Estimates for ideal, clean interfaces

Calculations on the scandium monosulfide (100) (Fm-3m)/magnesium diboride (0001) (P6/mmm) interface with estimated r2SCAN+rVV10 yield a work of separation of 3.09 J/m².